Output of a DFT surrogate for possibly hypothetical materials (not simulated directly):

Calculations on Hf3ScN5 (space group #11) with ML-r²SCAN yield a high-frequency dielectric constant ε∞ of 8.9.
With ML-r2SCAN+rVV10, we obtain for Fr2Se (space group #166) a formation energy per atom of -1.19 eV per atom.
Calculations on Ca vacancy hopping in Ga16Y3Ca21 (space group #213) (path: the easiest) with ML-r2SCAN on a learned potential's paths yield a migration barrier Em of 0.57 eV.
With ML-r2SCAN+U, we obtain for V2ZrMgO6 (space group #1) an estimated energy gap of 1.30 eV.
With ML-r²SCAN, we obtain for the (331) facet of Mg2Sr6O (space group #225) a work function of 2.78 eV.
With ML-GW (G0W0@r2SCAN), we obtain for Ba3CdSiP2S3 (space group P-1) an estimated energy gap of 2.89 eV.
Calculations on MgV8Se12O48 (space group #2) with ML-r2SCAN+U yield a CBM effective mass of 8.9 m0.
With an ML model of a learned potential, we obtain for amorphous Ge31As18Se51 a density of 4.38 g/cc.
With ML-r²SCAN, we obtain for Pt8La3Sr (space group #160) a formation energy per atom of -1.12 eV per atom.
With ML-r²SCAN, we obtain for a pair of Ir_Ti and Ti_Ir antisite defects in IrTiO4 (space group #109) (charge: 0) a close anti-site pair energy of -0.12 eV.
With ML-r²SCAN, we obtain for the (110) facet of SnNi2Ca (space group #225) a surface energy of 0.75 J m-2.
With ML-HSE06, we obtain for Ba2LaInP2O12 (space group P21/c) a high-frequency dielectric constant ε∞ of 2.96.
With ML-r²SCAN, we obtain for HfZn2 on 6H-SiC(000-1) a specific interface energy γi of 0.99 J m-2.
With ML-r²SCAN, we obtain for Mg2Y on Si(111), with segregated B a specific interface energy γi of -0.09 J m-2.
Calculations on amorphous Ni67Ge25P8 with ML-r²SCAN (remark: a learned potential made the glass; the modulus is about 15% above a fully relaxed glass's) yield a modulus of elasticity of 107 GPa.
Calculations on NbSr2O4Cl (space group #57) with ML-G0W0 with spin-orbit coupling yield an estimated energy gap of 6.74 eV.
Calculations on Se_As in RbGe3As3 (space group #62) (in the growth that favours it most) with ML-r2SCAN+rVV10 with HSE06 band edges (remark: further charges may be stable) yield a formation energy with the Fermi level at midgap of 1.15 eV.
Calculations on GaZn4Ni5 (space group #123) with ML-r²SCAN yield a formation energy per atom of -0.27 eV per atom.
With ML-r2SCAN+rVV10, we obtain for the NbS2/monolayer SnO junction an unrelaxed work of separation W_sep of 0.30 J m-2.
Calculations on the Pd(Re) alloy at 500 K with ML-r²SCAN yield a Gibbs energy of GB segregation of -0.18 eV.
Calculations on W6Re3C8 (space group #148) with ML-r²SCAN yield a bulk modulus K of 367 GPa.
With ML-r²SCAN, we obtain for Sn3Se4S2 (space group Imma) (remark: without LO-TO splitting) an ω_max(Γ) of 310 cm-1.
Calculations on Pt5Al4Ca6 (space group #225) with ML-r2SCAN+rVV10 (remark: without LO-TO splitting) yield an ω_max(Γ) of 331 cm-1.
Calculations on Al3AgAs2Te2 (space group #5) with ML-HSE06 with spin-orbit coupling yield an estimated energy gap of 1.70 eV.
Calculations on AuPtPd2 (space group #123) with ML-r²SCAN yield a bulk modulus K of 194 GPa.
Calculations on BaSc2Hf4Se12 (space group P-31m) with ML-HSE06 yield an estimated energy gap of 1.82 eV.
With ML-HSE06, we obtain for Te_O in strontium fluorovanadate (space group #176) (remark: further charges may be stable) a charge-state transition level (+/0) referenced to the VBM of 2.28 eV.
Calculations on the PbC/a-ZrO2 interface with ML-r²SCAN (remark: a learned potential made the glass; this method failed a lab check) yield an eWF of 4.17 eV.
With ML-r²SCAN, we obtain for the (100) facet of MoV2Si (space group #131) a surface energy of 2.82 J m-2.
With ML-r²SCAN, we obtain for potassium trifluorostannate(II) (space group #198) a bulk modulus K of 16.6 GPa.
Calculations on MgSnAs2 (space group I-42d) with ML-r²SCAN yield a CBM effective mass of 0.092 m0.
With ML-r2SCAN+rVV10, we obtain for the (111) facet of Bi2SbPRh4 (space group #2) a surface energy of 1.19 J m-2.